# ML estimates for known or invented materials (not calculations)

With ML-DFT (r2SCAN), we obtain for amorphous Si76Ta13Ir11 oxynitride with 33% N (remark: a learned potential made the glass) a predicted bandgap with tail states of 2.31 eV.

With ML-hybrid DFT (HSE06), we obtain for a-Ge$_{16}$Sb$_{13}$Te$_{67}$S$_{4}$ (remark: a learned potential made the glass) a predicted energy gap excluding band tails of 1.25 eV.

With ML-hybrid DFT (HSE06), we obtain for a-Se$_{83}$S$_{17}$ (remark: a learned potential made the glass) a predicted energy gap excluding band tails of 2.35 eV.

Calculations on a-Ge$_{19}$Sb$_{18}$Se$_{63}$ with ML-r2SCAN+D3 (remark: a learned potential made the glass) yield a predicted energy gap excluding band tails of 1.73 eV.

Calculations on amorphous Ga37Si10Se39Te14 with ML-r2SCAN+D3 (remark: a learned potential made the glass) yield a predicted energy gap excluding band tails of 1.79 eV.

With ML-hybrid DFT (HSE06), we obtain for amorphous Mg74Se26 oxynitride with 36% N (remark: a learned potential made the glass) a predicted bandgap with tail states of 3.38 eV.

With ML-hybrid DFT (HSE06), we obtain for amorphous 88.3SiO$_{2}$·11.7Ta$_{2}$O$_{5}$ (remark: a learned potential made the glass) a predicted bandgap with tail states of 5.49 eV.

With ML-r2SCAN+D3, we obtain for a-Ga$_{7}$Ge$_{53}$Sb$_{13}$Te$_{27}$ (remark: a learned potential made the glass) a predicted energy gap excluding band tails of 1.11 eV.